Estimates, from a fitted model

Table. ML-estimated lattice parameter a [Å].
HoSe0.92O0.08F (P4/nmm): 4.09
lanthanum hafnium arsenide (La3HfAs5) (P63/mcm): 9.3
YNi2In intermetallic (I4/mmm): 6.19
EuB3H12 (Fm-3c): 9.0
LiTmSn intermetallic (F-43m): 6.4
In12Mo intermetallic (I4/mmm): 9.8
Al3Sc0.6Ti0.4 intermetallic (Pm-3m): 4.11
Ce2(Sn2Ge)3 (P-62m): 5.08
Cs3Zr7BI20 (R-3c): 13.8
YRh4.23Ga0.77 (P6/mmm): 4.78
zinc indium copper sulfide (ZnInCuS3) (F-43m): 5.15
CsTaF6 (caesium hexafluorotantalate) (Fm-3m): 8.5
chromium lead cobalt sulfide (Cr0.02Pb0.98Co0.75S0.25) (Fm-3m): 7.2
lithium yttrium vanadium oxide (Li3YV2O8) (P-3m1): 6.5
NbPPd2 (Fm-3m): 7.9
La0.1Ca0.9Mg2 intermetallic (P63/mmc): 8.0
Cs2ZnGeS4 (I-42m): 8.5
Y6Al16Pd7 intermetallic (Fm-3m): 8.7
cerium nickel nitride (Ce5NiN2) (P4/nnc): 8.5
LuFe1.3Ni0.7Si2 (I4/mmm): 3.89
Ce0.24Y0.76MnSbO (P4/nmm): 4.19
scandium yttrium hydride (Sc0.97Y0.03H2) (Fm-3m): 5.37
YCuAsO (P4/nmm): 3.73
nickel rubidium sulfide (Ni2Rb9S7) (P213): 8.3